{"formula": "Nb3PGe", "sg": "Cmcm", "xc": "ML-GGA-PBEsol", "electrical resistivity at 300 K [μΩ cm]": 48}
{"formula": "Ca6Mg3Zn3In15Au2", "sg": "P21/m", "xc": "ML-r²SCAN", "electrical resistivity at 300 K [μΩ cm]": 32.8}
{"formula": "V6Ge2Bi3Se16", "sg": "R-3m", "xc": "ML-PBEsol with spin–orbit coupling", "electrical resistivity at 300 K [μΩ cm]": 221}
{"formula": "TiNbBi2", "sg": "P4mm", "xc": "ML-r²SCAN", "electrical resistivity at 300 K [μΩ cm]": 16.1}
{"formula": "Li4AlZn3InSn2", "sg": "Pm", "xc": "ML-r²SCAN", "electrical resistivity at 300 K [μΩ cm]": 28.2}
{"formula": "ScRu2Si2", "sg": "I4/mmm", "xc": "ML-r²SCAN", "electrical resistivity at 300 K [μΩ cm]": 18.4}
{"formula": "CsIn5Pt2Au", "sg": "Imm2", "xc": "ML-r²SCAN", "electrical resistivity at 300 K [μΩ cm]": 20.8}
{"formula": "NbAg2In", "sg": "Fm-3m", "xc": "ML-r²SCAN", "electrical resistivity at 300 K [μΩ cm]": 27.4}
{"formula": "LiCa2Ge6", "sg": "Amm2", "xc": "ML-r²SCAN", "electrical resistivity at 300 K [μΩ cm]": 37.5}
{"formula": "La3YCo4Ir4", "sg": "R3m", "xc": "ML-r²SCAN", "electrical resistivity at 300 K [μΩ cm]": 103}
{"formula": "Li2Ru2P", "sg": "C2/c", "xc": "ML-r²SCAN", "electrical resistivity at 300 K [μΩ cm]": 33.7}
{"formula": "Fe4Si7", "sg": "P-4c2", "xc": "ML-r²SCAN", "electrical resistivity at 300 K [μΩ cm]": 91}